Machine-learning estimates, not calculations

SrMg(100)/nickel fluoride (100) stack by ML-r2SCAN+rVV10 (remark: this method failed a lab check: work of separation) => work of separation W_sep 1 J/m^2
Fd-3m ScNi2(111) on P-3m1 CaZn2As2(0001) by ML-r2SCAN+rVV10 (remark: this method failed a lab check: work of separation) => work of separation W_sep 2.3 J/m^2
sodium bromide (110)/barium tungstate (001) stack by ML-r2SCAN+rVV10 => work of separation W_sep 0.4 J/m^2
titanium digermanide (111)/magnesium germanium phosphide (110) stack by ML-r2SCAN+rVV10 (remark: this method failed a lab check: work of separation) => work of separation W_sep 1.3 J/m^2
sodium telluride (111)/barium hexafluorostannate (11-20) stack by ML-r2SCAN+rVV10 => work of separation W_sep 0.4 J/m^2
Pm-3m HoRh(100) on Pm-3m ScPt(111) by ML-r2SCAN+rVV10 => work of separation W_sep 3.8 J/m^2
aluminum fluoride (11−20) (rhombohedral trifluoride structure)–sodium(110) interface by ML-r2SCAN+rVV10 (remark: this method failed a lab check: a work of adhesion's change between two substrates) => work of separation W_sep 0.6 J/m^2
rhodium silicide (100)/iridium(100) stack by ML-r2SCAN+rVV10 => work of separation W_sep 4.5 J/m^2
P-421c Pd4S(001) on Pm-3m Cu3Au(110) by ML-r2SCAN+rVV10 => work of separation W_sep 3.6 J/m^2
SrNbO3(010)/Zr3O(10-11) stack by ML-r2SCAN+rVV10 => work of separation W_sep 2.5 J/m^2
CuMnAs(001)/zinc-blende boron nitride (100) stack by ML-r2SCAN+rVV10 (remark: this method failed a lab check: work of separation) => work of separation W_sep 2.8 J/m^2
Fm-3m Co2FeAl(111) on F-43m BAs(110) by ML-r2SCAN+rVV10 (remark: this method failed a lab check: work of separation) => work of separation W_sep 2.8 J/m^2